- PdNi$_{2}$Cr$_{6}$Mg$_{18}$ (space group P$\bar{4}$m2): ML-DFT-r2SCAN formation enthalpy with spin-orbit coupling 0.04 eV per atom
- IrUSe$_{4}$ (space group P2/m): ML-r2SCAN+rVV10 formation enthalpy with spin-orbit coupling -0.90 eV per atom
- AlFe$_{3}$CoGe$_{4}$Pt (space group P2$_{1}$/m): ML-DFT-r2SCAN formation enthalpy with spin-orbit coupling -0.14 eV per atom
- Sn$_{2}$Ru$_{3}$ (space group R$\bar{3}$m): ML-DFT-r2SCAN formation enthalpy with spin-orbit coupling 0.03 eV per atom